These calculated values have been blurred a little, so none is exact.

The table lists the approximate DFT-HSE06 pair binding energy (positive means attraction) for Ta_W (q = -1) + v_W (q = -2) → (Ta_W–v_W) (q = -3) for Ta on W's site next to a vacancy of W in 2H-WS2 (P63/mmc) (remark: Ta_W–v_W(-3) may not be converged) as -0.67 eV.
Checked the approximate DFT-HSE06 pair binding energy (positive means attraction) for neutral pair from neutral constituents for C on Si's site next to Ge on Si's site in diamond cubic Si (Fd-3m) and got about -0.5 eV.
In this work, the Schottky barrier to the conduction band for TiRu/6H-SiC (0001) (remark: this method failed its lab check) at the approximate r2SCAN with HSE06 band edges level is about 1.56 eV.
For a (10-11) grain boundary in Ru with N at interstitial sites 2 and 3, the per-defect segregation energy at the approximate LDA (VASP, on a learned potential's structure, mesh ang: 32) level of theory is about -0.6 eV.
Our approximate DFT-r2SCAN estimate of the segregation energy from bulk Si0.25Ge0.75 for interstitial Na at the Ge/Si0.25Ge0.75(001) interface (0.79×10¹⁴ per cm²) (remark: the alloy is an ordered stand-in) is -0.06 eV.
Evaluating the Schottky barrier to the conduction band for GeS (100) with a NiAl (110) overlayer (remark: this method failed a lab check: a barrier's change between two metals on one substrate) with approximate r2SCAN+rVV10 with HSE06 band edges gives about 1.2 eV.
In this work, the segregation energy E_seg from the bulk for Ga replacing Ge in layer 1 at an amorphous Ti0.33(Si,Ge)0.67 contact to Si0.5Ge0.5 (sample 2, site 3, nearest neighbours: 1 Ti, 2 Ge, 1 Si) at the approximate HSE06 with spin–orbit coupling level is about -0.26 eV.
Approximate r2SCAN with HSE06 band edges Schottky barrier to the valence band for a-ZrO2 covered by crystalline Ti3TaC4, interfacial oxygen 7 nm⁻² (remark: a learned potential made the glass; doubtful): about 4.63 eV.
The approximate DFT-HSE06 number for the energy at the top of the highest solute-atom jump of N migration by the vacancy mechanism in SiO2 (P3221, α-quartz, on O's site, paired with a vacancy of O, charge -1) (remark: At the highest saddle the closed shell isn't the lowest electronic state) is about 4.59 eV.
Next is calcium in silver at 400 K, where approximate DFT-r2SCAN puts the E_seg at the most stable site at about -1.04 eV.
The approximate r2SCAN+rVV10 with HSE06 band edges functional places the conduction band step from LaBO3 to CaMoO4 for I41/a CaMoO4(001) on Pnma LaBO3(101) at about -2.4 eV.
With exchange and correlation described by approximate DFT-r2SCAN, the unrelaxed Wad for a-ZrO2 covered by crystalline TaTiN2 (remark: a learned potential made the glass) is 2.75 J/m^2.
The predicted pair binding energy (positive means attraction) for neutral pair from neutral constituents for Sc on Ti's site next to a vacancy of O in tetragonal SrTiO3 (I4/mcm) (remark: sensitive to the host's soft mode; the perfect host can distort, which the reference lacks), using approximate DFT-HSE06, is 3.22 eV.
